Approximate values: calculated results with some random noise added.

Next is a F dopant on an O site in hafnium silicate (No. 141) (remark: the host may rearrange around F_O(-1)), where approximate HSE06 hybrid DFT puts the metastable transition level above valence band (0/-1) at 5.05 eV.
When diffusion of interstitial Ga in rutile tin dioxide (charge state +3) is treated with approximate r2SCAN meta-GGA, the migration barrier (along [0 0 1]) is 0.1 eV.
The approximate r2SCAN meta-GGA prediction for the migration barrier (in all three dimensions) of Ti migration by the vacancy mechanism in CdTe (F-43m, zinc-blende, on Cd's site, paired with a vacancy of Cd, charge 0) is about 1.5 eV.
Turning to the PbTe (110) (Fm3̄m)/Si₃N₄ (101̄0) (P31c) heterojunction, the approximate r2SCAN+rVV10 with HSE06 band edges conduction offset (film less substrate) amounts to about -4.30 eV.
